Values estimated by a neural network (not first-principles results).

Task: estimate the ML-HSE06 + SOC result for the In0.125Ga0.875Sb/CdSe interface, coherently strained to (001)-oriented Al0.125Ga0.875Sb (remark: this method failed a lab check).
Answer: ΔEc (CdSe relative to In0.125Ga0.875Sb) -0.54 eV

Task: estimate the ML-r2SCAN result for USe2O9 [P-1, triclinic] (remark: without LO-TO splitting).
Answer: highest optical phonon frequency at Γ 1038 1/cm

Task: estimate the ML-r2SCAN+rVV10 with HSE06 band edges result for the Ti2CCl2–monolayer ZrNCl interface (remark: this method failed a lab check).
Answer: n-SBH 0.27 eV

Q: What does ML-r2SCAN give for Pt2TiS4 [I41/a]?
A: The predicted band gap is 0.30 eV.